Estimated by a model fitted to DFT

Within ML-predicted r2SCAN+rVV10, the monoclinic TaSe3 (001)/tetragonal Nb3Si2 (110) interface is found to have a work of separation of 2.7 J/m².
the orthorhombic YFeO3 (110)/rhombohedral LaAlO3 (10-11) interface was studied in ML-predicted r2SCAN+rVV10, where its work of separation equals 3.3 J/m².
the tetragonal Sn (100)/cubic ZrIr3 (100) interface was studied in ML-predicted r2SCAN+rVV10, where its work of separation equals 3.9 J/m².
the tetragonal Mo2B (001)/cubic CoSi2 (110) interface was studied in ML-predicted r2SCAN+rVV10, where its work of separation equals 4.7 J/m².
Within ML-predicted r2SCAN+rVV10, I4/mcm Ta2Ni(110) on Cmcm Ca3VN3(010) (remark: this method failed a lab check: work of separation) is found to have a work of separation of 2.8 J/m².
Within ML-predicted r2SCAN+rVV10, the hexagonal Ru (10-11)/C49 ZrSi2 (021) interface is found to have a work of separation of 4.9 J/m².
P6/mmm YCu5(10-10) on Pnma SrCO3(100) was studied in ML-predicted r2SCAN+rVV10 (remark: this method failed a lab check: work of separation), where its work of separation equals 1 J/m².
the cubic RuAl (110)/pyrite-type PdAs2 (110) interface was studied in ML-predicted r2SCAN+rVV10, where its work of separation equals 2.9 J/m².
Within ML-predicted r2SCAN+rVV10, Pm-3m Ni3Si(100) on P4/nmm SnO(001) (remark: this method failed a lab check: work of separation) is found to have a work of separation of 2.1 J/m².
the CsCl-type LiTl (110)/tetragonal ZnCN2 (110) interface was studied in ML-predicted r2SCAN+rVV10 (remark: this method failed a lab check: work of separation), where its work of separation equals 0.9 J/m².
Within ML-predicted r2SCAN+rVV10, the marcasite-type CuSe2 (010)/rhombohedral KLaO2 (0001) interface (remark: this method failed a lab check: work of separation) is found to have a work of separation of 0.3 J/m².
the L21 Co2FeGa (100)/tetragonal CoPt (001) interface was studied in ML-predicted r2SCAN+rVV10, where its work of separation equals 4.9 J/m².
the rhombohedral KTbS2 (0001)/orthorhombic Ag2O3 (110) interface was studied in ML-predicted r2SCAN+rVV10, where its work of separation equals 0.9 J/m².
P-3m1 SrZn2P2(0001) on Pnma BaH2(001) was studied in ML-predicted r2SCAN+rVV10, where its work of separation equals 1.4 J/m².
the hexagonal Hf (10-10)/rhombohedral PdCoO2 (01-12) interface was studied in ML-predicted r2SCAN+rVV10, where its work of separation equals 4.1 J/m².
Within ML-predicted r2SCAN+rVV10, Fm-3m LaS(100) on Pnma LaAsTe(100) (remark: this method failed a lab check: work of separation) is found to have a work of separation of 1.1 J/m².